Values estimated by a neural network for materials that may not exist (not simulated directly)

Rh2In2Pu2B [I4/mmm]
functional: ML-DFT (r2SCAN)
mean atomic volume: 19.9 A^3/atom

Y11Mg3Sc12Pd2 [C2/m]
functional: ML-DFT (r2SCAN)
mean atomic volume: 26.9 A^3/atom

MgSr2H6 [P-3m1]
functional: ML-DFT (r2SCAN)
mean atomic volume: 12.0 A^3/atom

Sr2Au3Ga4Bi [P-4m2]
functional: ML-DFT (r2SCAN)
mean atomic volume: 22.9 A^3/atom

Mo2CaBaO8 [I-4m2]
functional: ML-DFT (r2SCAN)
mean atomic volume: 17.3 A^3/atom

VAlO4 [P42/mnm]
functional: ML-DFT (r2SCAN)
mean atomic volume: 9.29 A^3/atom

Sr4NaGe3S6 [P-1]
functional: ML-DFT (r2SCAN)
mean atomic volume: 25.5 A^3/atom

WMn2ZnN4 [Pmn21]
functional: ML-DFT (r2SCAN)
mean atomic volume: 12.4 A^3/atom

HgIn2CeBr6 [Fdd2]
functional: ML-r²SCAN+rVV10
mean atomic volume: 36.3 A^3/atom

PbHf2N [P63/mmc]
functional: ML-DFT (r2SCAN)
mean atomic volume: 17.5 A^3/atom

TiMnSi2 [Immm]
functional: ML-DFT (r2SCAN)
mean atomic volume: 13.3 A^3/atom

TiZrAu2O5 [Cm]
functional: ML-r²SCAN+U
mean atomic volume: 13.7 A^3/atom

Al2Pd2O7 [Fd-3m]
functional: ML-r²SCAN+U
mean atomic volume: 9.59 A^3/atom

Ga4In2Sr3 [C2/m]
functional: ML-DFT (r2SCAN)
mean atomic volume: 27.2 A^3/atom

TbCs3Sb2Te6 [C2/m]
functional: ML-r²SCAN+rVV10
mean atomic volume: 38.9 A^3/atom

Pt6CuMg7F2 [Pmmn]
functional: ML-DFT (r2SCAN)
mean atomic volume: 14.5 A^3/atom

AgY2Ge [Amm2]
functional: ML-DFT (r2SCAN)
mean atomic volume: 23.9 A^3/atom

Ca2Er2B2TeS10 [P21/c]
functional: ML-DFT (r2SCAN)
mean atomic volume: 21.7 A^3/atom

Pd2PtLiF2 [P4/mmm]
functional: ML-DFT (r2SCAN)
mean atomic volume: 12.7 A^3/atom

BiNbO5 [P2]
functional: ML-r²SCAN+rVV10
mean atomic volume: 13.0 A^3/atom

C16H17BrN2O4 [P-1]
functional: ML-r²SCAN+rVV10
mean atomic volume: 9.51 A^3/atom

Zr8PtC16O47 [P1]
functional: ML-hybrid DFT (HSE06)
mean atomic volume: 14.3 A^3/atom

AuFeSi [I4mm]
functional: ML-r²SCAN+rVV10
mean atomic volume: 13.7 A^3/atom

ZrBaS3 [Pmc21]
functional: ML-DFT (r2SCAN)
mean atomic volume: 25.2 A^3/atom